ML-DFT-r2SCAN predicts that PtSc3Na3S8 (space group R-3m) has an electron mass (along c) of 1.58 m_e. ML-DFT-r2SCAN gives Ti6Ta2Sb2P2S (space group P21/m) an interband ε2 (2 eV) of 19.7. ML-r2SCAN+rVV10 predicts that GeSn (space group Pm-3n) has a volume of 30.9 Å³ per atom. ML-DFT-r2SCAN gives Al5Ca (space group P6/mmm) a plasmonic quality −ε1/ε2 at 633 nm of 0.51. ML-DFT-r2SCAN predicts that GaVB4 (space group Immm) has a magnon bandwidth of 273 meV. ML-r2SCAN+U+rVV10 predicts that TiSiO3 (space group R-3) has a volume of 10.5 Å³ per atom. ML-r2SCAN+U gives TiHfO4 (space group Pbam) an estimated least direct gap slope with log volume of -2.01 eV. ML-DFT-r2SCAN gives CoCrO4 (space group Cmcm) an electron density of states mass of 4.4 m_e. ML-r2SCAN with HSE06 band edges predicts that ErAs on SiGe(110) (remark: this method failed a lab check; 4f levels left out) has a hole barrier of 0.39 eV. ML-DFT-r2SCAN gives Pt3Pd3FeTi2 (space group Imm2) a net moment of 0.360 μB per atom. ML-r2SCAN+U shifted to the HSE06 gap gives TiSnTeO6 (space group P-31c) a Abbe number of 10.1. ML-DFT-r2SCAN predicts that RuAlY2C (space group P4/mmm) has a lowest plasma frequency of 4.12 eV. ML-DFT-r2SCAN gives NbHoSr2O6 (space group Fm-3m) (remark: 4f levels left out) an estimated gap slope with log volume of -2.44 eV. ML-DFT-r2SCAN gives CaMg3C4O12 (space group R32) (300 K) a median speed (heat carriers) of 3.20 km/s. ML-DFT-r2SCAN gives Pt3Co2Mn2 (space group P2/m) an interband ε2 (0.5 eV) of 67. ML-DFT-r2SCAN gives Ga5N4 (space group I-42m) a cohesive energy of 4.03 eV/atom.